Machine-learning estimates, not calculations

ML-estimated r2SCAN+rVV10 predicts that orthorhombic HfSi(210) deposited on β-Co(110) has a work of interfacial separation of 4 J/m².
ML-estimated r2SCAN+rVV10 gives hexagonal Zr(0001) deposited on trigonal SrMg2Sb2(0001) (remark: this method failed a lab check: work of separation) a work of interfacial separation of 1.66 J/m².
ML-estimated r2SCAN+rVV10 predicts that cubic K2O(110) deposited on cubic SiC2N4(110) has a work of interfacial separation of 0.87 J/m².
ML-estimated r2SCAN+rVV10 gives I4/mmm WSi2(110) on R-3m RbTmS2(0001) (remark: this method failed a lab check: work of separation) a work of interfacial separation of 0.34 J/m².
ML-estimated r2SCAN+rVV10 predicts that full-Heusler Co2FeAl(111) deposited on L12 Ni3Si(110) has a work of interfacial separation of 5.21 J/m².
ML-estimated r2SCAN+rVV10 gives Pnma Nb2C(100) on Pnma NiGe(101) a work of interfacial separation of 3.53 J/m².
ML-estimated r2SCAN+rVV10 gives monoclinic CoGe(001) deposited on tetragonal PbTiO3(100) (remark: this method failed a lab check: work of separation) a work of interfacial separation of 1.9 J/m².
ML-estimated r2SCAN+rVV10 predicts that Pnma GdGaO3(100) on Pnma Ca2Sn(001) has a work of interfacial separation of 1.38 J/m².
ML-estimated r2SCAN+rVV10 gives rhombohedral ZnPtF6(12-32) deposited on trigonal CaMg2Bi2(0001) a work of interfacial separation of 1.97 J/m².
ML-estimated r2SCAN+rVV10 predicts that CuAu-type NbIr(100) deposited on hexagonal Mg(10-11) has a work of interfacial separation of 3.63 J/m².
ML-estimated r2SCAN+rVV10 gives CuAu-I-type MnPt(110) deposited on face-centered cubic Pt(100) a work of interfacial separation of 4.56 J/m².
ML-estimated r2SCAN+rVV10 predicts that 3C-Ag(100) deposited on rhombohedral Zr3O(0001) has a work of interfacial separation of 3.11 J/m².
ML-estimated r2SCAN+rVV10 gives B2 TlCl(110) deposited on rhombohedral Bi2Te2S(0001) a work of interfacial separation of 0.3 J/m².
ML-estimated r2SCAN+rVV10 gives cubic LaPt2(100) deposited on cubic YP(100) a work of interfacial separation of 1.78 J/m².
ML-estimated r2SCAN+rVV10 gives cubic InP(111)B deposited on cubic BaF2(111) a work of interfacial separation of 0.4 J/m².
ML-estimated r2SCAN+rVV10 gives cubic PrN(100) deposited on tetragonal SnO2(100) a work of interfacial separation of 1.19 J/m².